Approximate values from a learned model for real and hypothetical materials (not simulated directly)

## NaBaB₅O₉ (P2₁/c, monoclinic), potassium at the barium position
ML-HSE06 results
remark: further charges may be stable
(0/-) charge transition level above the VBM: 0.83 eV

## monolayer PbI2 on Ru(10-10)
ML-r2SCAN+rVV10 results
Wad (unrelaxed): 1.03 J/m^2

## Ca₄Ti₄O₁₁ (P1, triclinic)
ML-r2SCAN+U results
bulk modulus K: 156 GPa

## amorphous Ti88H12 at 2.099 g/cm³
ML-r2SCAN results
remark: a learned potential made the glass
total dielectric constant (electronic + ionic): 15.5

## P21/m Bi2In4S9(001) on P42/mnm SnO2(100), fit 2
ML-r2SCAN+rVV10 with HSE06 band edges results
band offset VBM(Bi₂In₄S₉) − VBM(SnO₂): 2.17 eV

## palladium in hexagonal close-packed cobalt at 850 K
ML-r2SCAN results
segregation free energy at grain boundaries (ΔF_seg): -0.26 eV

## Ac₂La₄Mo₃O₁₅ (Cm, monoclinic)
ML-r2SCAN+U results
formation enthalpy: -3.19 eV per atom

## Pd (P6₃/mmc, hexagonal), O in dilute solid solution
ML-r2SCAN results
solution energy referenced to the solute's elemental chemical potential: 0.40 eV

## C₅H₈N₄O₆ (110) (C222, orthorhombic)
ML-r2SCAN+rVV10 results
E_vac − E_VBM: 6.51 eV

## CeThB₂ (R3̄m, rhombohedral)
ML-r2SCAN results
bulk modulus K: 75 GPa

## Ta₃Zr/a-Al₂O₃ interface, with 7 O/nm² at the interface
ML-r2SCAN results
remark: a learned potential made the glass; this method failed a lab check
effective metal work function: 3.78 eV

## AlAs0.875P0.125/In0.375Ga0.625As0.375P0.625 on GaAs(001)
ML-HSE06 + SOC results
remark: this method failed a lab check
band offset VBM(AlAs₀.₈₇₅P₀.₁₂₅) − VBM(In₀.₃₇₅Ga₀.₆₂₅As₀.₃₇₅P₀.₆₂₅): -0.38 eV

## Zr₀.₆₃Ta₀.₃Ti₀.₀₇O₂.₁₅ glass
ML-r2SCAN+rVV10 results
remark: a learned potential made the glass
mass density ρm: 6.27 g/cc

## Ca₂Ga₂O₅(010)/Y₃TaO₇(100) interface
ML-r2SCAN+rVV10 with HSE06 band edges results
band offset VBM(Ca₂Ga₂O₅) − VBM(Y₃TaO₇): -0.09 eV

## Sc₆NiRu (Pm3̄, cubic)
ML-r2SCAN results
plasma frequency: 1.95 eV

## SrHfN2 (R-3m), S on N's site, in the growth that favours it most
ML-r2SCAN with HSE06 band edges results
remark: further charges may be stable
energy of defect formation with the Fermi level at the gap centre: 1.54 eV